These calculated values have been blurred a little, so none is exact.

The approximate HSE06 prediction for the metastable (2−/1−) level relative to the valence band maximum of a C-for-Al substitution (CAl) in sapphire (Al₂O₃) is about 6.11 eV.
Checked the approximate r2SCAN metastable (2+/3+) level relative to the valence band maximum for a pair made of a N-for-O substitution and a Nb-for-Hf substitution (NO–NbHf) in monoclinic HfO₂ (P2₁/c, monoclinic) and got 0.55 eV.
For a system consisting of a pair made of a B-for-Be substitution and an O vacancy (BBe–VO) in wurtzite BeO (remark: B_Be–v_O can rearrange into a lower defect), the approximate HSE06 metastable (2−/1−) level relative to the valence band maximum is 8.4 eV.
Approximate HSE06 | a pair made of a C-for-O substitution and a Ca-for-Hf substitution (CO–CaHf) in monoclinic HfO₂ (P2₁/c, monoclinic) | metastable (2−/1−) level relative to the valence band maximum | about 3.7 eV
Method: approximate r2SCAN; property: metastable (4−/3−) level relative to the valence band maximum; structure: P on Si's site next to P on Si's site in HfSiO4 (I41/amd) (remark: some electrons of P_Si–P_Si(-4) may be the host's own; P_Si–P_Si(-4) may not be converged); value: about 5.6 eV.
For a pair made of a Si-for-Hf substitution and a Ta-for-Hf substitution (SiHf–TaHf) in ferroelectric orthorhombic HfO₂ (remark: some electrons of Si_Hf–Ta_Hf(-6) may be the host's own; Si_Hf–Ta_Hf(-6) may not be converged; the host may rearrange around Si_Hf–Ta_Hf(-6)), the metastable (6−/5−) level relative to the valence band maximum at the approximate HSE06 level of theory is about 5.99 eV.
With the approximate HSE06 functional, the metastable (1−/0) level relative to the valence band maximum for a pair made of a Ga-for-Hf substitution and a La-for-Hf substitution (GaHf–LaHf) in ordered Hf₀.₅Zr₀.₅O₂ (Pc, monoclinic, ordered mixed crystal) (remark: the host may rearrange around Ga_Hf–La_Hf(0)) works out to about 1.4 eV.
Next is a pair made of a C-for-O substitution and a F interstitial (C(O)–Fᵢ) in low quartz (SiO₂) (remark: C_O–F_i can rearrange into a lower defect), where approximate HSE06 puts the metastable (1+/2+) level relative to the valence band maximum at about 0.5 eV.
Turning to a pair made of a H interstitial and a H interstitial (Hᵢ–Hᵢ) in AlN, the approximate HSE06 metastable (1+/2+) level relative to the valence band maximum amounts to about 3.88 eV.
Estimated metastable (2−/1−) level relative to the valence band maximum for a pair made of an Al-for-Hf substitution and a Sn-for-Hf substitution (AlHf–SnHf) in monoclinic HfO₂ (P2₁/c, monoclinic) (approximate HSE06): 5.0 eV.
The metastable (4+/5+) level relative to the valence band maximum obtained with approximate r2SCAN for N on O's site next to Zr on Sc's site in cubic Sc2O3 (Ia-3) (remark: N_O–Zr_Sc(+5) has rearranged away from the named sites; N_O–Zr_Sc(+5) may not be converged) is about 0.98 eV.
Evaluating the metastable (0/1+) level relative to the valence band maximum for a pair made of P at a substitutional site and Sn at a substitutional site (PC–SnC) in diamond (C) with approximate r2SCAN gives about 3.62 eV.
Our approximate r2SCAN estimate of the metastable (1+/2+) level relative to the valence band maximum for a pair made of a N-for-O substitution and a S-for-O substitution (NO–SO) in monoclinic HfO₂ (P2₁/c, monoclinic) (remark: a level of N_O–S_O may be missing) is 0.67 eV.
The approximate PBE0 value of the metastable (1−/0) level relative to the valence band maximum for Nb on Hf's site next to Sr on Hf's site in monoclinic HfO2 (P21/c) is about 1.03 eV.
Evaluating the metastable (0/1+) level relative to the valence band maximum for a pair made of a Ge-for-Zr substitution and a F interstitial (Ge(Zr)–Fᵢ) in monoclinic ZrO₂ (remark: Ge_Zr–F_i can rearrange into a lower defect) with approximate HSE06 gives about 0.45 eV.
